Output of a DFT surrogate for materials that may not exist (not simulated directly).

Formula & Symmetry & Case & Theory & Remark & Result \\
\hline
As3 In5 Se1 Sn1 & P1 & - & ML-HSE06 & - & estimated VBM–CBM gap 0.34 eV \\
Fe(110) on top of SrF$_{2}$(110) (fluorite structure) & - & - & ML-r2SCAN+rVV10 & this method failed a lab check & work of separation 0.61 J m⁻² \\
NbIr deposited on AlGaAs$_{2}$(001) & - & - & ML-r2SCAN with HSE06 band edges & this method failed a lab check & n-SBH 0.81 eV \\
CdO(100) (Fm$\bar{3}$m)/PbZrO$_{3}$(100) (Pbam) & - & - & ML-r2SCAN+rVV10 & this method failed a lab check & work of separation 0.77 J m⁻² \\
N32 Ra12 Si7 Ta8 Ti1 & P2$_{1}$/c & - & ML-r2SCAN & - & formation energy -1.32 eV atom⁻¹ \\
Fe1 O2 Sr1 & P3$_{1}$21 & - & ML-r2SCAN & - & high-frequency dielectric constant 4.72 \\
Rh(111)/1L ZrNCl & - & - & ML-r2SCAN+rVV10 with HSE06 band edges & this method failed a lab check & n-SBH 0.25 eV \\
MoN(11$\bar{2}$0) (P6$_{3}$mc)/Rb$_{2}$O(100) (Fm$\bar{3}$m) contact & - & - & ML-r2SCAN+rVV10 with HSE06 band edges & this method failed a lab check & n-SBH 2.06 eV \\
Ga1 Si1 & P$\bar{3}$ & - & ML-r2SCAN & - & estimated VBM–CBM gap 0.00 eV \\
CdSTe (25% Te)/AlAsSb (87.5% Sb) heterostructure grown on GaAs(001) & - & - & ML-HSE06+SOC & this method failed a lab check & valence band offset E$_{v}$(CdS$_{0.75}$Te$_{0.25}$) − E$_{v}$(AlAs$_{0.125}$Sb$_{0.875}$) -1.20 eV \\
Au1 Bi1 Ca1 & Pbam & - & ML-PBEsol+SOC & - & electron-phonon resistivity at 300 K 56 μΩ cm \\
amorphous Al59Mg32Si9 oxide & - & - & ML-r2SCAN with HSE06's shift & a learned potential made the glass; this method failed a lab check & estimated optical band gap (Tauc) 5.24 eV \\
Ag1 Ga1 Mg2 S4 & I$\bar{4}$2m & substitutional fluorine on the sulfur site, in the growth that favours it most & ML-r2SCAN with HSE06 band edges & further charges may be stable & defect formation energy with E$_{F}$ halfway between the VBM and CBM 1.70 eV \\
Ag1 Pb3 Zr5 & P6$_{3}$/mcm & (10$\bar{1}$2) facet & ML-r2SCAN & - & surface energy σ 1.41 J m⁻² \\
Hf8 Si7 Sn1 & Pm & - & ML-r2SCAN & - & estimated VBM–CBM gap 0.00 eV \\
amorphous Ge50Zr22Ta21S7 oxide & - & - & ML-r2SCAN+rVV10 & a learned potential made the glass & energy of formation ΔE$_{f}$ -2.44 eV atom⁻¹ \\
Cd3 Ge4 P1 Tb2 & P$\bar{3}$m1 & (0001) facet & ML-r2SCAN & - & WF 4.01 eV \\
Ba5Si3O & P4/ncc & (100) surface & ML-r2SCAN+rVV10 & - & WF 1.95 eV \\
Ge0.875Sn0.125/Si0.34375Ge0.5625Sn0.09375 on Si0.8125Ge0.1875(001) & - & - & ML-HSE06+SOC & this method failed a lab check & valence band offset E$_{v}$(Ge$_{0.875}$Sn$_{0.125}$) − E$_{v}$(Si$_{0.34375}$Ge$_{0.5625}$Sn$_{0.09375}$) 0.39 eV \\
CuUO4 & P-1 & (001) surface & ML-r2SCAN & - & E$_{vac}$ − E$_{VBM}$ 6.79 eV \\
LiCl(100) (Fm$\bar{3}$m)/Ti(0001) (P6$_{3}$/mmc) & - & - & ML-r2SCAN+rVV10 & this method failed a lab check & work of separation 1.06 J m⁻² \\
Al6 Sc2 W1 & P6/mmm & - & ML-r2SCAN & - & formation energy -0.32 eV atom⁻¹ \\
F8 H3 Sb1 & P2$_{1}$ & fluorine vacancy & ML-HSE06 & further charges may be stable & (0/+1) donor level above the valence band 4.87 eV \\
B3 O13 Ti3 V1 & R3 & - & ML-r2SCAN & - & electronic contribution to the dielectric constant from r2SCAN 5.14 \\
In in Ir at 750 K & - & - & ML-r2SCAN & - & ΔG$_{seg}$ at grain boundaries -0.78 eV \\
BePt4S5 & P-4m2 & temperature: 300 & ML-r2SCAN & - & isotopically pure average lattice thermal conductivity at 300 K (r2SCAN, BTE) 47 W/m-K \\
SrMo3Se10 & P21/c & - & ML-r2SCANh & - & static dielectric constant κ 13.6 \\
Co$_{20}$Fe$_{66}$Ni$_{14}$ glass & - & - & ML-r2SCAN & a learned potential made the glass & energy of formation ΔE$_{f}$ 0.06 eV atom⁻¹ \\
amorphous B84Al16 oxide & - & - & ML-r2SCAN & a learned potential made the glass & low-frequency dielectric constant 3.90 \\
Ba5 Se8 Y3 & R$\bar{3}$m & (10$\bar{1}$4) facet & ML-RPBE & - & RPBE adsorption energy of CH$_{3}$ 0.79 eV \\
amorphous SiO$_{2}$/HfO$_{2}$ interface modified by an oxide layer of 50 at.% V and 50 at.% Sn on a cation basis & - & - & ML-r2SCAN & a learned potential made the glass; this method failed a lab check; the HfO2 is largely crystalline & Vth change -0.136 V \\
CuTh2(PO4)3 & C2/c & - & ML-r2SCAN & - & high-frequency dielectric constant 3.34 \\